Within ML-r²SCAN+rVV10, Ir3As4 (C2/m) is found to have a N(EF) of 0.325 per eV per atom. NbK2Se3 (P-1) was studied in ML-DFT-r2SCAN, where its r²SCAN bandgap excluding SOC equals 1.07 eV. Within ML-DFT-r2SCAN, RuPtMg2O5 (P2/m) is found to have a spin polarization ratio at the Fermi energy (absolute value) of 1.4 %. Within ML-DFT-r2SCAN, Cu4Cr (I4/m) is found to have a longitudinal wave speed cL of 5.21 km/s. Within ML-r²SCAN shifted to the HSE06 gap with spin–orbit coupling, InK3Ge2 (Ibam) is found to have an ideal solar cell efficiency for a 0.5 μm thick absorber with direct absorption only of 14.8 %. V2RhAl2 (I4/mmm) was studied in ML-DFT-r2SCAN, where its R(650 nm) equals 51.4 %. ZnAg4Ca5 (P1) was studied in ML-DFT-r2SCAN, where its minimum plasma frequency equals 3.73 eV. Within ML-r²SCAN+U and HSE06, GaSb3(AsO4)6 (R3) is found to have an ε0 − ε∞ of 3.98. Within ML-DFT-r2SCAN, Ni5Si2 (Cccm) is found to have a bulk modulus of 216 GPa. Within ML-DFT-r2SCAN, W5C6 (P63/mcm) is found to have an unscreened Drude plasma energy of 2.72 eV. ordered Cd0.5Mg0.5Se (I-42d) was studied in ML-DFT-HSE06, where its sub-bandgap reflectance equals 0.146. BaBO3H (P63/m) was studied in ML-DFT-r2SCAN, where its universal anisotropy index A^U equals 1.37. Within ML-DFT-r2SCAN, TbB3O6 (Pca21) (T = 300 K) is found to have a heat-capacity-weighted anharmonic linewidth-to-frequency ratio in percent of 1.02. Within ML-DFT-r2SCAN, ScBa2O3 (Immm) is found to have a net spin moment of 0.000 μB/atom. FeSr2AsO6 (Fm-3m) was studied in ML-r²SCAN+U shifted to the HSE06 gap, where its ideal solar cell efficiency for a 0.5 μm thick absorber with direct absorption only equals 1.2 %. Within ML-HSE06 with spin–orbit coupling, the In0.375Ga0.625As0.75P0.25/In0.0625Al0.375Ga0.5625As0.1875P0.8125 heterojunction, coherently strained to (001)-oriented AlP0.75Sb0.25 is found to have a predicted bandgap of In0.375Ga0.625As0.75P0.25 of 1.11 eV. Sc14O5 (Pnma) was studied in ML-DFT-r2SCAN, where its vibrational contribution to the free energy at 600 K equals -93 meV per atom. Y10GaGe (C2/m) was studied in ML-DFT-r2SCAN, where its elastic constant C13 equals 28 GPa. Y2Pd4GaGe3 (P3m1) was studied in ML-DFT-r2SCAN, where its universal anisotropy index A^U equals 0.53. Within ML-r²SCAN+U shifted to the HSE06 gap, Ca2O3 (C2/c) is found to have a birefringence in the long-wavelength limit of 0.111. LiBaBiSe3 (Pnma) was studied in ML-r²SCAN with spin–orbit coupling, where its CB spin-splitting coefficient α equals 0.0000 eV Å. BeMgSe2 (P3m1) was studied in ML-r²SCAN+rVV10, where its speed of sound (transverse waves) equals 2.71 km/s. Within ML-DFT-r2SCAN, AlMgAsS (R3m) is found to have a vibrational contribution to the free energy at 100 K of 42.9 meV per atom. C34H28CoCl4O10 (P-1) was studied in ML-r²SCAN+rVV10, where its μ0M equals 0.038 T.